All results below come from a machine-learned surrogate that estimates what the named method would give; none is a calculation or measurement. Some random noise has been added.

With exchange and correlation described by ML-estimated HSE06, the binding energy (positive if they attract) (between neutral defects) for C on Si's site next to Na on Si's site in diamond cubic Si (Fd-3m) is 1.29 eV.
For a substitutional beryllium atom at the boundary between Si(111) and a film of TiPt3 (relaxed from COD 1539263) (remark: an idealized interface), ML-estimated r²SCAN gives the solute segregation energy (energy with the dopant at its preferred interface site less that with it in the semiconductor) as -1.59 eV.
Using ML-estimated r²SCAN+rVV10, we find that the relaxed work of separation (impurity left on the energetically preferred surface) for the Mg(0001)/Hf-terminated SrHfO3(101) (orthorhombic perovskite type) interface with nitrogen at a coverage of 1/2 ML (remark: this method failed a lab check: a work of adhesion's change between two substrates) is about 1.5 J/m².
As for Au on Al's site next to Na on La's site in rhombohedral LaAlO3 (R-3c), the association energy (energy released on pairing) for neutral pair from neutral constituents with ML-estimated HSE06 comes out at 1.16 eV.
Next is Te on O's site next to interstitial Cl in monoclinic ZrO2 (P21/c), where ML-estimated HSE06 puts the Eb (positive means attraction) for neutral defects at about 1.9 eV.
For the Rh(111)/VN(001) (rock salt type) junction incorporating silicon at an areal density of 4.3 nm^-2 (remark: this method has passed no lab check, and failed one on pairs that react), ML-estimated r²SCAN+rVV10 gives the work of adhesion (energy per area to part the interface into relaxed surfaces, leaving the impurity where the energy is lower) as 2.1 J/m².
Checked the ML-estimated HSE06 pair binding energy for neutral pair from neutral constituents (positive if bound) for the Cr-Na pair (Cr_Si–Na_i) in zincblende SiGe (ordered alloy) and got 1.5 eV.
ML-estimated r²SCAN | the HfO2/Ge(001) heterointerface hosting interstitial hydrogen (remark: an idealized interface; a learned potential made the glass) | segregation energy per dopant atom | -2.0 eV
For a system consisting of Re(0001)/MoO2(010) (tugarinovite type) with oxygen at a dose of 6.2e14 cm^-2 between film and substrate (remark: not checked against measurements), the ML-estimated r²SCAN relaxed work of adhesion is about 1.24 J/m².
